Calculated results with some random noise added

| crystal | symmetry | system | functional | remark | result |
|---|---|---|---|---|---|
| Al2O3 | C2/m | Pt migration by the interstitial mechanism, θ-phase, charge +2 | approximate hybrid DFT (HSE06) | - | E_mig along [0 1 0] 1.28 eV |
| monoclinic HfO2 | P21/c | N on O's site next to Si on Hf's site | approximate hybrid DFT (HSE06) | the host may rearrange around N_O(+3) | binding energy (> 0 is attractive) for (N_O–Si_Hf)³⁺ formed from N_O³⁺ + Si_Hf⁰ 2.69 eV |
| 4H-SiC | P63mc | vanadium (V, which isn't a vacancy) on Si's site next to interstitial H | approximate hybrid DFT (HSE06) | - | binding energy (> 0 is attractive) for E_F at midgap 1.47 eV |
| monoclinic ZrO2 | P2_1/c, no. 14 | F_i-F_i complex | approximate hybrid DFT (HSE06) | the host may rearrange around F_i–F_i(0) | (0/2-) defect level above the top of the valence band 1.82 eV |
| GaN | - | B_Ga-B_Ga complex | approximate hybrid DFT (HSE06) | - | binding energy (> 0 is attractive) for (B_Ga–B_Ga)⁰ formed from B_Ga⁰ + B_Ga⁰ -0.18 eV |
| InGaZnO4 | P2/m, no. 10 | Sn_Ga-V_In complex, an ordered alloy | approximate hybrid DFT (HSE06) | Sn_Ga–v_In(+2) can rearrange into a lower defect; the host may rearrange around Sn_Ga–v_In(+2); a lower state of Sn_Ga–v_In(+2) may be missing; the host may rearrange around Sn_Ga–v_In(+1); Sn_Ga–v_In can rearrange into a lower defect | (2+/1+) defect level above the top of the valence band 0.68 eV |